Values estimated by a neural network for real and hypothetical materials (not simulated directly)

[ML-r2SCAN] In18 Sc4 Zn5 (space group Pmmm, #47): figure of merit ρ_0λ = 18 ×10⁻¹⁶ Ω m²
[ML-r2SCAN] Ag1 Ba1 Ge2 Pt1 (space group I-4m2, #119): figure of merit ρ_0λ = 14 ×10⁻¹⁶ Ω m²